Estimates, from a fitted model

For each compound: ML-estimated θ_D [K]; ML-estimated modulus of rigidity [GPa]; ML-estimated highest phonon frequency [cm⁻¹]
CuRhSn₃, 240, 37, 214
Pd0.9Sc0.1, 290, 54, 221
SmAl₉.₇₃Cu₂.₂₇, 440, 54, 360
Mn₃Si₂Se₆, 200, 19, 524
Nb₀.₉₈Mn₀.₀₂, 270, 36, 223
Ce3FeBi5, 160, 24, 171
SmFe₄Si₈, 620, 110, 471
Im-3 SrGe₁₂Os₄, 310, 53, 278